These calculated values have been blurred a little, so none is exact

When Hf on Al's site next to Si on Al's site in rhombohedral LaAlO3 in R-3c is calculated with approximate HSE06, the binding energy (positive if they attract) (Hf_Al(+1) + Si_Al(+1) → Hf_Al–Si_Al(+2)) is -0.2 eV.